crystal	symmetry	system	method	remark	result
I41/a ZrGeO4(103) on Pnma GeS(100)	-	-	ML-r2SCAN+rVV10	this method failed a lab check	work of separation 0.87 J/m²
CoMo4Pd18Sc3Zn	R3, #146	(12-32) surface	ML-DFT (r2SCAN)	-	surface energy 1.88 J/m2
Al3Fe4Mn	Im-3m, #229	V_Fe^{0}, Fe-rich growth conditions	ML-DFT (r2SCAN)	-	defect formation energy 0.74 eV
amorphous SiO2/HfO2 with an oxide layer of 50% Mo and 50% Nd	-	-	ML-DFT (r2SCAN)	a learned potential made the glass; this method failed a lab check; the HfO2 is largely crystalline	threshold shift -0.371 V
Sc (scandium)	P63/mmc, #194	P at infinite dilution	ML-DFT (r2SCAN)	-	heat of solution from its element -2.30 eV
tetragonal CuInS2(110) covered by orthorhombic Bi2TeO6(010)	-	-	ML-r2SCAN+rVV10 with HSE06 band edges	-	valence offset (film less substrate) -1.81 eV
Na3Se6SmTlV	Cm, #8	at a temperature of 300 K	ML-r2SCAN+rVV10	-	isotopically pure lattice thermal conductivity 0.54 W/(m K)
amorphous Si-Se-Te (29 at.% Se and 20 at.% Te, balance Si)	-	-	ML-DFT (r2SCAN)	a learned potential made the glass	static dielectric constant 9.3
Cu2TiW4	I4/mmm, #139	-	ML-DFT (r2SCAN)	-	estimated band gap 0.00 eV
La32YbGe7Bi16	I-4	-	ML-DFT (r2SCAN)	-	estimated band gap 0.00 eV
C5H6O2N2	Ibam, #72	-	ML-r2SCAN+rVV10	-	mean electron mass 4.3 m_e
Cr5NaS8	C2/m, #12	-	ML-DFT (r2SCAN)	-	mean electron mass 2.34 m_e
Au in Al at 550 K	-	-	ML-DFT (r2SCAN)	-	free energy of segregation to grain boundaries -0.45 eV
CdF3	P6122, #178	-	ML-hybrid DFT (HSE06)	-	estimated band gap 2.35 eV
Ag3Cu2Ga5In4Te16	P-42m, #111	-	an ML model of an optimally tuned hybrid with spin-orbit coupling	-	estimated band gap 1.04 eV
amorphous Si42Al40Sr11Sc7 oxide	-	-	ML-DFT (r2SCAN)	a learned potential made the glass	estimated gap with tail states 4.41 eV
amorphous S-Sb-As (25 at.% Sb and 15 at.% As, balance S)	-	-	ML-r2SCAN with HSE06's shift	a learned potential made the glass; this method failed a lab check	estimated Tauc gap 1.89 eV
Al3In3S12ScY	P312, #149	-	ML-DFT (r2SCAN)	-	energy of formation -1.31 eV/atom
BaGa12S19	P63mc, #186	-	ML-DFT (r2SCAN)	-	mean lattice thermal conductivity with one isotope of each element at 300 K by the Boltzmann equation in r2SCAN 1.40 W/(m K)
Ag4PdY	F-43m, #216	-	ML-DFT (r2SCAN)	-	plasma frequency 4.77 eV
MnHf3O8	P63mc	-	ML-r2SCAN+U	-	energy of formation -3.26 eV/atom
PbTiO3/AgNbO3 on LSAT(001)	-	-	an ML model of a dielectric-dependent hybrid + spin-orbit coupling	this method failed a lab check	hole barrier from the first layer into the second 0.25 eV
BrMnO6Sr	P312, #149	-	ML-hybrid DFT (HSE06)	-	estimated band gap 1.36 eV
Mn6Si2Zr3	Im-3m, #229	-	ML-r2SCAN, from the Fermi surface	-	mean plasma frequency 1.78 eV